Estimated by a model fitted to DFT

Within ML-HSE06, a Pd_Si substitution beside Ge replacing a Si atom in diamond cubic Si (remark: shallow levels aren't counted) is found to have a E(+2/+1) − E_VBM of 0.02 eV.

Within surrogate HSE06, an extra, interstitial F atom beside Ba on the Zn site in crystalline InGaZnO4, with Ga and Zn ordered in rows (remark: shallow levels aren't counted) is found to have a thermodynamic 0/-1 level above the valence band of 0.99 eV.

Within ML-predicted HSE06, a complex of fluorine substituting for oxygen and an extra, interstitial lithium atom in monoclinic HfO2 (P21/c) (remark: shallow levels aren't counted) is found to have a transition level for +2/0 relative to the VBM of 5.02 eV.

Within estimated HSE06, Ge on C's site next to interstitial Cr in 4H-SiC (remark: shallow levels aren't counted) is found to have a thermodynamic 0/-1 level above the valence band of 3.07 eV.

Within estimated HSE06, the nearest-neighbour configuration of Cl substituting for O and As substituting for O in α-Al2O3 (R-3c) (remark: shallow levels aren't counted) is found to have a ε(+6/+5) referenced to the valence band edge of 0.09 eV.

A complex of bismuth substituting for germanium and a potassium interstitial in germanium was studied in ML-HSE06 (remark: shallow levels aren't counted), where its thermodynamic charge transition level (+2/0) from the valence band equals 0.62 eV.

Within ML-predicted HSE06, the nearest-neighbour configuration of Y on the Ga sublattice and an extra Ni atom between lattice sites in wurtzite GaN (remark: shallow levels aren't counted) is found to have a +2/+1 ionization level above the VBM of 0.85 eV.

Within surrogate HSE06, a complex of scandium in place of one gallium atom and a F_i interstitial in zinc-blende GaAs (remark: shallow levels aren't counted) is found to have an energy of the +1/-1 transition above the valence band top of 0.2 eV.

Within estimated HSE06, Te occupying one O site paired with Fe on the Si sublattice at nearest-neighbour distance in alpha-quartz SiO2 (remark: shallow levels aren't counted) is found to have a +1/0 level, VBM-referenced of 2.53 eV.

The nearest-neighbour configuration of La on the B sublattice and one Ti atom in place of a host B atom in hexagonal BN was studied in ML-predicted HSE06 (remark: shallow levels aren't counted), where its position of the +1/0 level above the VBM equals 3 eV.

Within ML-HSE06, Al on Sc's site next to Ga on Sc's site in bixbyite Sc2O3 (remark: shallow levels aren't counted) is found to have a ε(+1/0) above the valence band maximum of 0.62 eV.

One Br atom in place of a host Te atom adjacent to Hf occupying one Cd site in sphalerite-type CdTe was studied in surrogate HSE06 (remark: shallow levels aren't counted), where its energy of the +3/+1 transition above the valence band top equals 1 eV.

Within ML-predicted HSE06, the 1NN complex of P occupying one Se site with one Fe atom in an interstitial position in 2H-WSe2 (P63/mmc) (remark: shallow levels aren't counted) is found to have a +1/0 level, VBM-referenced of 0.99 eV.

A vacant Zr site paired with a single Li interstitial at nearest-neighbour distance in HfZrO4 (Pc) (an ordered alloy) was studied in ML-predicted HSE06 (remark: shallow levels aren't counted), where its (+1/0) level measured from the valence band maximum equals 1.33 eV.

Nb replacing a Si atom beside Mg replacing a Si atom in β-Si3N4 was studied in ML-HSE06 (remark: shallow levels aren't counted), where its -1/-2 level relative to the VBM equals 4.41 eV.

Zinc replacing a germanium atom next to a Ni_i interstitial in alpha-quartz GeO2 was studied in surrogate HSE06 (remark: shallow levels aren't counted), where its ε(-1/-2) above the valence band maximum equals 4.64 eV.

A nearest-neighbor pair of an In vacancy and Te in place of one P atom in zinc-blende InP was studied in ML-predicted HSE06 (remark: shallow levels aren't counted), where its +1/0 level relative to the VBM equals 0.26 eV.

Substitutional molybdenum on the gallium sublattice paired with yttrium in place of one gallium atom in beta-Ga2O3 (C2/m) was studied in ML-HSE06 (remark: shallow levels aren't counted), where its transition level above valence band (+3/+2) equals 1.35 eV.

The C interstitial adjacent to a single Sc atom replacing Al in wurtzite AlN (P63mc) was studied in ML-estimated HSE06 (remark: shallow levels aren't counted), where its +1/0 level relative to the VBM equals 2.28 eV.

Within ML-HSE06, substitutional Si on the O site and Li occupying one Zr site on neighbouring sites in monoclinic ZrO2 (remark: shallow levels aren't counted) is found to have a transition level above valence band (-1/-3) of 3.87 eV.